Machine-learning estimates, not calculations

| Formula | Method | Remark | Work of separation W_sep [J/m^2] |
|---|---|---|---|
| film of monoclinic Sr2Ru3O10 (100) on rhombohedral ScBO3 (10-11) | surrogate r2SCAN+rVV10 | this method failed a lab check: work of separation | 0.77 |
| film of hexagonal Tm (10-10) on cubic Fe4N (111) | surrogate r2SCAN+rVV10 | - | 3.63 |
| film of L12 ScRh3 (100) on tetragonal Co2B (101) | surrogate r2SCAN+rVV10 | - | 4.47 |
| film of rhombohedral Pt3Te4 (0001) on hexagonal Zr3Al3C5 (0001) | surrogate r2SCAN+rVV10 | - | 1.47 |
| film of cubic RuAl (100) on hexagonal Ti2AlC (0001) | surrogate r2SCAN+rVV10 | - | 5.79 |
| film of cubic LuMg (100) on tetragonal BaO2 (001) | surrogate r2SCAN+rVV10 | this method failed a lab check: work of separation | 7.93 |
| Fm-3m ZrN(100) on R32 Ni3Se2(10-11) | surrogate r2SCAN+rVV10 | - | 1.62 |
| P4/mmm TiAl(001) on Im-3 IrP3(100) | surrogate r2SCAN+rVV10 | this method failed a lab check: work of separation | 4.91 |
| Pm-3m CoGa(111) on Pm-3m TmTl(111) | surrogate r2SCAN+rVV10 | - | 3.12 |
| film of orthorhombic PdGe (111) on α-Pt2Si (101) | surrogate r2SCAN+rVV10 | - | 2.4 |
| film of InSe (0001) [P-6m2] on trigonal MgAl2C2 (0001) | surrogate r2SCAN+rVV10 | - | 0.38 |
| film of rhombohedral MgTiO3 (01-12) on cubic HfO2 (111) | surrogate r2SCAN+rVV10 | - | 1.33 |
| Ta(110) on Nb2C(01−12) (anti-CdI2 structure) | surrogate r2SCAN+rVV10 | this method has passed no lab check, and failed one on pairs that react | 3.95 |
| film of tetragonal MnIr (101) on cubic CdTe (111)B | surrogate r2SCAN+rVV10 | this method failed a lab check: work of separation | 1.65 |
| film of hexagonal NbSi2 (10-11) on orthorhombic Si2N2O (110) | surrogate r2SCAN+rVV10 | this method failed a lab check: work of separation | 1.87 |
| film of monoclinic Pt5Se4 (001) on rhombohedral KPrTe2 (10-14) | surrogate r2SCAN+rVV10 | this method failed a lab check: work of separation | 0.82 |